Estimated by a model fitted to DFT

compound, theory, remark, work of separation [J/m²]
rhombohedral Ni3Se2(10-11) on cubic ScNi2(100), ML-estimated r2SCAN+rVV10, -, 2.79
hexagonal NiAs(10-10) on tetragonal CuGaS2(110), ML-estimated r2SCAN+rVV10, this method failed a lab check: work of separation, 1.18
tetragonal LaCuOSe(101) on rhombohedral RbErS2(10-11), ML-estimated r2SCAN+rVV10, -, 0.84
cubic ErSb(100) on cubic BeS(100), ML-estimated r2SCAN+rVV10, this method failed a lab check: work of separation, 0.93
tetragonal TaRu(101) on tetragonal AgGaSe2(101), ML-estimated r2SCAN+rVV10, this method failed a lab check: work of separation, 2.04
P21/m Ir4Si5(001) on I4/mmm Bi2O2Se(101), ML-estimated r2SCAN+rVV10, this method failed a lab check: work of separation, 1.17
hexagonal Zr(0001) on orthorhombic Y3TaO7(110), ML-estimated r2SCAN+rVV10, this method failed a lab check: work of separation, 2.32
I4/mcm Ir3Si(110) on P63/mmc Be(0001), ML-estimated r2SCAN+rVV10, -, 5.4